crystal & symmetry & theory & remark & result \\
\hline
K3Y3US4N4 & No. 164 & ML-DFT (r2SCAN) & - & electronic permittivity 5.44 \\
Re3B/Ge (110) interface & - & ML-DFT (r2SCAN) & - & interface energy 1.69 J/m² \\
largely disordered Ca3Sc/a-ZrO2 & - & ML-DFT (r2SCAN) & a learned potential made the glass & unrelaxed work of separation 4.22 J/m² \\
Zr3AlN (001) (Cmcm)/HfO2 (10-1) (P21/c) stack & - & ML-r2SCAN+rVV10 & this method failed a lab check & work of separation 2.05 J/m² \\
TbScGa2O6 & No. 2 & ML-DFT (r2SCAN) & - & electronic permittivity 3.87 \\
Co3Zr/a-ZrO2 & - & ML-DFT (r2SCAN) & a learned potential made the glass & unrelaxed work of separation 3.15 J/m² \\
Zn0.8125Mg0.1875Se/AlAs0.5625Sb0.4375 interface on GaAs(001) & - & ML-HSE06 + spin-orbit coupling & this method failed a lab check & hole barrier from the first layer into the second -1.38 eV \\
SrSn0.25Ti0.75O3/La0.5Y0.5ScO3 on GdScO3(001) & - & an ML model of a dielectric-dependent hybrid + spin-orbit coupling & this method failed a lab check & hole barrier from the first layer into the second 0.01 eV \\
ordered V3As0.2P12.8 & No. 5 & ML-r2SCAN+rVV10, quasi-harmonic to first order & - & mean linear thermal expansion at 300 K by r2SCAN 6.5 10⁻⁶/K \\
BaTcO4I & No. 12 & ML-r2SCAN+rVV10 & - & bulk modulus 25.8 GPa \\
Ba2NiPtO6 & No. 11 & ML-r2SCAN+rVV10 & - & mean electron effective mass 6.5 m_e \\
(01-12) In7SnO12 surface & No. 148 & ML-DFT (r2SCAN) & - & work function 4.23 eV \\